| Crystal | Space group | System | Functional | Result |
|---|---|---|---|---|
| La2Cu2Si3 | Cmcm | - | ML-r2SCAN meta-GGA | estimated bandgap 0.00 eV |
| PdGeSe$_3$(001) surface | C2/m, No. 12 | from the bulk band edges | ML-r2SCAN+rVV10 | VBM depth below vacuum 5.76 eV |
| PuMoB$_4$(100) surface | Pbam, No. 55 | - | ML-r2SCAN meta-GGA | work function φ 3.89 eV |
| WSeS(0001) surface | P321, No. 150 | - | ML-r2SCAN+rVV10 | VBM depth below vacuum 5.52 eV |